Estimated by a model fitted to DFT

When a vacancy–Na defect pair (V_C–Naᵢ) in 4H-carborundum is calculated with estimated HSE06, the complex binding energy for neutral pair from neutral constituents (positive means attraction) is 2.33 eV.
When a F–N defect pair (Fᵢ–Nᵢ) in germanium-I is calculated with surrogate HSE06, the complex binding energy for (Fᵢ–Nᵢ) (q = 0) from Fᵢ (q = -1) + Nᵢ (q = +1) (positive means attraction) is 1.32 eV.